Q: What does ML-r²SCAN give for the amorphous SiO₂/HfO₂ interface modified by an oxide layer of 50 at.% Ce and 50 at.% Sr on a cation basis (remark: a learned potential made the glass; this method failed a lab check; the HfO2 is largely crystalline)?
A: The ΔV_T is -0.732 V.

Q: What does ML-r²SCAN give for crystalline Pt₃ZrC₄ on a-ZrO₂ (remark: a learned potential made the glass)?
A: The unrelaxed W_ad is 2.18 J m-2.